Machine-learning estimates, not calculations

* wurtzite GaN, Al on the Ga site next to interstitial Cr: surrogate HSE06 pair binding energy at total charge +1 0.04 eV
* m-HfO2, As on O's site next to Li on Hf's site: estimated HSE06 (remark: shallow levels aren't counted) position of the -3/-4 level above the VBM 3.62 eV
* 4H-SiC, F_C-Fe_Si complex: ML-HSE06 binding energy (positive if they attract) (F_C(0) + Fe_Si(-1) → F_C–Fe_Si(-1)) 2.37 eV